Estimates, from a fitted model

OK so Ru0.02Cr1.98O3 has an ML-estimated highest phonon frequency ω_max of 667 cm-1.